Neural-network predictions for known or invented materials (not first-principles results).

| crystal | space group | case | theory | result |
|---|---|---|---|---|
| Dy₅Sc₃CuB₆MoO₂₄ | C2/c | - | ML-r²SCAN | mean lattice thermal conductivity with one isotope of each element at 300 K by the Boltzmann equation in r2SCAN 3.16 W/(m K) |
| BaCaLa₃MnP₃S₁₅ | P6₃ | - | ML-r²SCAN | mean lattice thermal conductivity with one isotope of each element at 300 K by the Boltzmann equation in r2SCAN 0.99 W/(m K) |
| MgZnIn₂Ag₂Se₆ | Cm | - | ML-r2SCAN+rVV10 | mean lattice thermal conductivity with one isotope of each element at 300 K by the Boltzmann equation in r2SCAN 0.96 W/(m K) |
| LuZrSbO₆ | P3̄1c | temperature: 300 K | ML-r²SCAN | isotopically pure lattice thermal conductivity 8.2 W/(m K) |
| Zn₃Ni₅O₈ | R3̄m | temperature: 300 K | ML-r2SCAN+U | isotopically pure lattice thermal conductivity 14.4 W/(m K) |
| YMgTiN3 | Pnma | at 300 K | ML-r²SCAN | isotopically pure lattice thermal conductivity 9.0 W/(m K) |
| Ga₃AsS₃ | Pmm2 | - | ML-r²SCAN | mean lattice thermal conductivity with one isotope of each element at 300 K by the Boltzmann equation in r2SCAN 12.2 W/(m K) |
| BeSe | F4̄3m | temperature: 300 K | ML-r²SCAN | isotopically pure lattice thermal conductivity 164 W/(m K) |